Estimates for ideal, clean interfaces

Compound & Functional & Work of separation [J/m²] \\
\hline
tetragonal WSi2(101) on top of orthorhombic FeB(210) & surrogate r²SCAN+rVV10 & 3.35 \\
rhombohedral NaHoS2(10-14) on top of cubic PrN(100) & surrogate r²SCAN+rVV10 & 0.91 \\
P63/mmc SrAgP(0001) on R-3m Sr2NBr(0001) & surrogate r²SCAN+rVV10 & 0.46 \\
pyrite-type PdSb2(111) on top of hexagonal Nb2GaC(0001) & surrogate r²SCAN+rVV10 & 3.36 \\